## Ca2RhPt3Ga4 in #115
ML-DFT-r2SCAN results
interband ε2 (0.75 eV): 57

## Gd3ScCoO7 in P2
ML-r2SCAN+U results
vibrational free energy (600 K): -72 meV/atom

## B2H10N2O12S4Mg3 in #15
ML-r2SCAN+rVV10 results
gap slope with pressure: 5 meV/GPa

## ScTi2AlC in P4/mmm
ML-DFT-r2SCAN results
lowest plasmon: 14.6 eV

## Sc4Nb4VCoO10 in P-3m1
ML-DFT-r2SCAN results
magnetisation: 0.004 T

## Rb2ZnAsO6 in #21
ML-DFT-r2SCAN results
predicted band gap with spin-orbit coupling: 1.03 eV

## TiAg4Zn5 in #123
ML-DFT-r2SCAN results
resistivity times mean free path along best axis: 10.1 ×10⁻¹⁶ Ω m²

## Pt2NiGa in #123
ML-DFT-r2SCAN results
daylight through a 10 nm film: 13.6 %

## Ni3CoAg in #62
ML-DFT-r2SCAN results
resistivity times mean free path along best axis: 7.5 ×10⁻¹⁶ Ω m²

## In8Pd2Cu in #12
ML-DFT-r2SCAN results
spin polarisation at Fermi level: -1 %

## NaNiSbO4 in #1
ML-r2SCAN+U results
magnetisation: 0.002 T

## BaYLiS3 in #11
ML-r2SCAN+rVV10 and r2SCAN results
total infrared intensity: 2631 km/mol

## Na2Cd(N3)4 in #14
ML-DFT-r2SCAN results
hole Frohlich coupling: 9.5

## Ag2MnV2O7 in #136
ML-r2SCAN+rVV10 results
largest atomic moment: 4.0 μB

## Ba4Al6O13 in #217
ML-DFT-r2SCAN results
largest shear d: 8.4 pC/N

## KAg3TeSe in #2
ML-r2SCAN+rVV10 shifted to the HSE06 gap results
birefringence at long wavelengths: 0.240

## Y2Ni4In3 in #64
ML-DFT-r2SCAN results
highest plasma frequency: 3.62 eV

## Ca5MgSe6 in #2
ML-r2SCAN+rVV10 results
predicted least direct gap with spin-orbit coupling: 2.97 eV

## melt-quenched amorphous Hf-Al-La-O-N (cation ratio Hf:Al:La = 42:32:26, N/(N+O) = 0.22)
ML-r2SCAN with HSE06's shift results
remark: a learned potential made the glass; this method failed a lab check
refractive index at 633 nm: 2.104

## CaIr2Ga3 in #63
ML-DFT-r2SCAN results
elastic constant (C13): 75 GPa

## Ti5Cu in Cmme
ML-DFT-r2SCAN results
states at Fermi level: 0.84 per eV per atom

## Na2PtF4 in #14
ML-DFT-r2SCAN results
distance to the next valence band: 0.002 eV

## Mg3PdAg2 in #123
ML-DFT-r2SCAN results
reflectance (650 nm): 78.3 %

## Ga3InP4 in #215, Ni at the In position (NiIn)
ML-r2SCAN, against HSE06's band edges results
defect's deepest level, from the nearer band edge: 0.65 eV